Formula  Space group  System  Functional  Remark  Result
Ag2Ga2Se3S  C2, monoclinic  Se-site F (F_{Se}), at the allowed chemical potentials that minimize its formation energy  ML-r²SCAN with HSE06 band edges  further charges may be stable  energy of defect formation with the Fermi level at the gap centre 1.3 eV
silver bismuth chloride Ag2BiCl5  C2/c, monoclinic  -  ML-r²SCAN+rVV10  -  mh* 1.9 m0